1. InAlP₂ (001)–SrGe interface: ML-r2SCAN with HSE06 band edges (remark: this method failed a lab check) n-type SBH 0.91 eV
2. Ga₂AsP (001)–YSe interface: ML-DFT-r2SCAN energy per unit interface area -0.03 J/m²
3. trigonal HfZrN [P3m1], neutral V_Hf, μ_Hf at the Hf-rich limit: ML-DFT-r2SCAN formation energy E_f 3.39 eV
4. GaN (101̄0)–VCoSi interface: ML-DFT-r2SCAN energy per unit interface area 2.47 J/m²
5. α-Pt₂Si (100)/rhombohedral Bi₄Se₃ (0001): ML-r2SCAN+rVV10 (remark: this method failed a lab check) work of interfacial separation 1.02 J/m²
6. monoclinic Au₃Sn₂Sb₂ [C2/m], Sn vacancy diffusion, path: the easiest: ML-r2SCAN on a learned potential's paths activation barrier for hopping 0.96 eV
7. breathing pyrochlore LiInCr₄O₈: ML-r2SCAN+U shear modulus G 69 GPa
8. melt-quenched amorphous Si-Te (43 at.% Te, balance Si): an ML model of a learned potential volumetric mass density 3.99 g/cc
9. monoclinic Ba₄RhAg [C2/c]: ML-DFT-r2SCAN electron-phonon resistivity at 300 K 84 μΩ·cm
10. P4/nmm BiOI(001) on Fm-3m ZrO2(111): ML-r2SCAN+rVV10 with HSE06 band edges ΔEv (BiOI relative to ZrO₂) 0.79 eV
11. melt-quenched amorphous Al₂₁.₁Si₁₉.₈Ca₂.₂O₂₃.₉N₃₃: ML-DFT-r2SCAN (remark: a learned potential made the glass) static k value 9.0
12. GaPb on a-ZrO₂: ML-DFT-r2SCAN (remark: a learned potential made the glass; this method failed a lab check) effective workfunction Φ_eff 4.09 eV
13. rhombohedral Ca₃YSr₈ [R3m]: ML-DFT-r2SCAN shear modulus G 7.6 GPa
14. RbInI3 [R3]: ML-r2SCAN+rVV10 hole effective mass 2.34 m₀
15. Mg2CoNiAs2 [Ibam]: ML-DFT-r2SCAN ΔEf -0.43 eV/atom
16. In₀.₅Al₀.₅As₀.₇₅Sb₀.₂₅/Cd₀.₆₈₇₅Zn₀.₃₁₂₅Se heterojunction on a (001) GaSb substrate: ML-HSE06 + spin-orbit coupling (remark: this method failed a lab check) ΔEv (In₀.₅Al₀.₅As₀.₇₅Sb₀.₂₅ relative to Zn₀.₃₁₂₅Cd₀.₆₈₇₅Se) 0.82 eV
17. La2Au2AlSi [P3m1]: ML-DFT-r2SCAN unscreened plasma frequency 3.08 eV
18. melt-quenched amorphous Ga-Zn-Si-O (cation ratio Ga:Zn:Si = 42:33:25): ML-r2SCAN+rVV10 (remark: a learned potential made the glass) volumetric mass density 4.40 g/cc
19. HfCuGe2 [P4/nmm]: ML-DFT-r2SCAN unscreened plasma frequency 4.76 eV
20. orthorhombic Ti₅NbBiIr₃Pd₂ [Pmmm]: ML-DFT-r2SCAN unscreened plasma frequency 3.41 eV
21. orthorhombic LaFeSnO₄ [Imma]: ML-r2SCAN+U and HSE06 low-frequency dielectric constant 27.4
22. I41/a SrWO4(112) on Fm-3m CaF2(110): ML-r2SCAN+rVV10 (remark: this method failed a lab check) work of interfacial separation 0.84 J/m²
23. monoclinic PbCu₁₆Zn₇Si₈S₃₂ [Cm]: ML-r2SCAN+rVV10 hole effective mass 1.63 m₀
24. amorphous Zr0.6Lu0.4O1.8 on 4H-SiC: ML-r2SCAN with hybrid band edges (remark: a learned potential made the glass; this method failed a lab check) conduction band discontinuity (Zr₀.₆Lu₀.₄O₁.₈ relative to 4H-SiC) 0.37 eV